Crystal	Theory	Remark	Conduction band offset Ec(film) − Ec(substrate) [eV]
SnSe2 (0001)/Cu3TaTe4 (100) interface	ML-r2SCAN+rVV10 with HSE06 band edges	-	-1.18
F-43m BeSe(100) on R-3m KErS2(10-14)	ML-r2SCAN+rVV10 with HSE06 band edges	4f levels left out	1.14